However they are worded, all statements below give machine-learned estimates of the named method's results, not calculations or measurements. Some random noise has been added.

For the a-Zn0.7Zr0.3O1.3/Si(001) interface with the Ag_i defect (remark: an idealized interface; a learned potential made the glass), the segregation energy (dopant energy at the best interface site minus that inside the semiconductor) at the estimated DFT-r2SCAN level of theory is -1.4 eV.
Here the bulk-to-interface transfer energy (dopant energy at the best interface site minus that in the semiconductor) for an extra F atom between lattice sites where ScP meets Si(001) (remark: an idealized interface) is given by estimated DFT-r2SCAN as -3.1 eV.
Within the estimated DFT-r2SCAN approximation, the solute segregation energy (energy with the dopant at its preferred interface site less that with it in the semiconductor) for Be on the Ge sublattice located at the Ge(110)/Er3Si5 boundary (remark: an idealized interface) takes the value about -0.49 eV.
The estimated DFT-r2SCAN prediction for the dopant segregation energy of the S_i defect located at the Si(110)/Nb boundary (remark: an idealized interface) is about -1.4 eV.
In the case of substitutional C located at the Si(001)/Gd boundary (remark: an idealized interface), the best-site segregation energy from estimated DFT-r2SCAN is about -0.5 eV.
Within the estimated DFT-r2SCAN approximation, the interfacial dopant segregation energy for the HfGe (FeB type)/Si(110) heterointerface hosting a single As atom replacing Si (remark: an idealized interface) takes the value about -1.2 eV.
For a single Al atom replacing Ge sitting between the WGe2 (MoSi2 type) film and the Ge(111) surface (remark: an idealized interface), the interface segregation energy (referenced to the dopant inside the semiconductor, negative if the best interface site attracts it) at the estimated DFT-r2SCAN level of theory is -0.6 eV.
Here the segregation energy (best interface site versus semiconductor bulk, negative values favour pile-up) for the Al-on-Ge substitution at the interface between Er5Si3 and Ge(111) (remark: an idealized interface) is given by estimated DFT-r2SCAN as about -0.81 eV.
Here the minimum segregation energy (interface minus semiconductor interior, at the most favourable site) for one Bi atom in place of a host Ge atom in the interfacial region of ZrZn/Ge(110) (remark: an idealized interface) is given by estimated DFT-r2SCAN as about -1.81 eV.
At the estimated DFT-r2SCAN level, the best-site segregation energy for interstitial Cl at the buried interface of CoSi (FeSi type)-covered Ge(001) (remark: an idealized interface) is -2.7 eV.
Applied to one Pd atom in an interstitial position at an interface site in the Er (hcp)/Si(110) stack (remark: an idealized interface), estimated DFT-r2SCAN gives the dopant segregation energy (best interface site relative to the semiconductor interior, negative if the interface is preferred) as -2.4 eV.
In the estimated DFT-r2SCAN description of an extra Al atom between lattice sites placed at the ErSi-on-Si(110) interface (remark: an idealized interface), the interface segregation energy (referenced to the dopant inside the semiconductor, negative if the best interface site attracts it) is -1.6 eV.
For the segregation energy (negative when the best interface site is more stable than a site inside the semiconductor) of interstitial O at the interface that Ge(110) forms with Ti3Au (remark: an idealized interface), estimated DFT-r2SCAN yields -1.6 eV.
